Estimated by a model fitted to DFT

Mg on Zr's site next to interstitial Li in monoclinic ZrO2 was studied in ML-estimated HSE06, where its pair binding energy for a Fermi level at mid-gap equals 1.08 eV.
The 1NN complex of an interstitial Cl atom with a vacancy left by a missing Ga atom in α-GaN was studied in estimated HSE06, where its binding energy (positive if they attract) (between neutral defects) equals 4.53 eV.